These calculated values have been blurred a little, so none is exact.

For the (O$_\text{i}$–O$_\text{i}$) defect complex in hexagonal lanthanum oxide, the charge-state transition level (−2/0) referenced to the VBM expected from approximate PBE0 is about 2.27 eV.
Modelling the (Zn$_\text{Ga}$–O$_\text{P}$) defect complex in zincblende gallium phosphide with approximate HSE06, one finds that the charge-state transition level (−2/0) referenced to the VBM is 2.64 eV.
Evaluating the charge-state transition level (0/+1) referenced to the VBM for the (Li$_\text{Al}$–Be$_\text{Al}$) defect complex in wurtzite aluminum nitride (P6$_{3}$mc) with approximate HSE06 gives 0.2 eV.
In the case of Be on Ga's site next to S on O's site in β-Ga2O3 (C2/m), the charge-state transition level (−1/+1) referenced to the VBM from approximate PBE0 is 2.1 eV.
With the approximate r²SCAN functional, the acceptor ionization energy (−1/0) for Ta on Zr's site next to a vacancy of O in monoclinic ZrO2 (P21/c) works out to about 3.7 eV.
Approximate HSE06 | the (Ga$_\text{Zr}$–Cl$_\text{O}$) defect complex in monoclinic zirconia | charge-state transition level (−2/0) referenced to the VBM | 5.2 eV
Method: approximate HSE06; property: charge-state transition level (−1/+1) referenced to the VBM; structure: the (H$_\text{i}$–Sc$_\text{Al}$) defect complex in wurtzite aluminum nitride; value: about 3.0 eV.
With approximate PBE0, the charge-state transition level (−2/0) referenced to the VBM for Ge$_\text{Si}$ in β-silicon nitride is 4.93 eV.
For the (Mg$_\text{Hf}$–Lu$_\text{Hf}$) defect complex in baddeleyite-type hafnium oxide (remark: the host may rearrange around Lu_Hf–Mg_Hf(+1); the host may rearrange around Lu_Hf–Mg_Hf(0)), the charge-state transition level (0/+1) referenced to the VBM at the approximate PBE0 level of theory is 1.15 eV.
